Machine-learning estimates, not calculations

Calculations on YCu5(11-21) deposited on BaAg2(011) with ML-r2SCAN+rVV10 yield a work of separation of 1.75 J/m².

Calculations on R-3m Sr2NBr(10-11) on Pnma Mg2SiO4(100) with ML-r2SCAN+rVV10 yield a work of separation of 0.9 J/m².

With ML-r2SCAN+rVV10, we obtain for Ta2N(10-10) deposited on HfSi2(001) a work of separation of 3.32 J/m².

Calculations on WSi2(101) deposited on AgCd2GaS4(010) with ML-r2SCAN+rVV10 (remark: this method failed a lab check: work of separation) yield a work of separation of 1.26 J/m².

Calculations on Pd3Te2(021) deposited on SrMg2As2(0001) with ML-r2SCAN+rVV10 (remark: this method failed a lab check: work of separation) yield a work of separation of 1.24 J/m².

Calculations on Pm-3m ErMg(100) on R-3m RbSmO2(10-14) with ML-r2SCAN+rVV10 (remark: this method failed a lab check: work of separation) yield a work of separation of 1.72 J/m².

Calculations on LaRh2(111) deposited on Ba4As2O(101) with ML-r2SCAN+rVV10 (remark: this method failed a lab check: work of separation) yield a work of separation of 1.5 J/m².

With ML-r2SCAN+rVV10, we obtain for CuScS2(11-20) deposited on ScF3(110) a work of separation of 0.79 J/m².